## Al₃ZnPt₂ (Pmc2₁)
ML-r2SCAN results
heat of formation: -0.8 eV atom⁻¹